Machine-learning estimates, not calculations

SiC [F-43m], +2 state of He on interstitial sites, 3C | surrogate r2SCAN | migration energy: 1.86 eV
ZnO [P63mc], tellurium migration by the vacancy mechanism, wurtzite, on O's site, paired with a vacancy of O, charge +2 | ML-estimated r2SCAN | kinetic barrier to long-range diffusion: 2.09 eV
zinc-blende AlAs, +3 state of N(As) diffusing via V(As) | estimated r2SCAN | migration barrier: 2.11 eV
SnO2 [P42/mnm], Br interstitial in the +1 charge state, rutile | ML-predicted r2SCAN | rate-limiting migration barrier: 0.49 eV
GaSb, Ge(i) in charge state +2, zinc-blende | surrogate r2SCAN | diffusion barrier: 1.13 eV
CdTe, Be(i)^0, zinc-blende | ML-HSE06 | migration barrier: 0.67 eV
Si3N4 [P63/m], Re atom at an interstitial site in the +2 charge state, β-phase | surrogate r2SCAN | energy barrier for diffusion (excluding formation): 1.19 eV
α-Al2O3, diffusing Ta interstitials carrying total charge +3 | ML-estimated HSE06 | migration energy: 3.44 eV
Y2O3 [Ia-3], interstitial Mn atom in the +1 charge state, bixbyite | ML-predicted HSE06 | migration barrier: 0.84 eV